Surrogate-model predictions for materials that may not exist.

[ML-r2SCAN meta-GGA] NaRu6Si4 (P-6m2): plasma frequency = 3.21 eV
[ML-r2SCAN meta-GGA] Lu2Zr7AlAs7 (P1): plasma frequency = 2.47 eV
[ML-r2SCAN meta-GGA] ZnAu6Sb (P4/mmm): plasma frequency = 5.84 eV
[ML-r2SCAN meta-GGA] Hf2MnAl2NiN2 (Cm): plasma frequency = 2.18 eV
[ML-r2SCAN meta-GGA] Cr2Co3Ir3 (Pm): plasma frequency = 3.75 eV
[ML-r2SCAN, from the Fermi surface] NbTaCo3Ga (P4/mmm): mean plasma frequency = 3.42 eV
[ML-r2SCAN meta-GGA] ZrCu6Zn6 (Immm): plasma frequency = 4.57 eV
[ML-r2SCAN meta-GGA] Ca2Ag3InGa4 (P-4m2): plasma frequency = 5.80 eV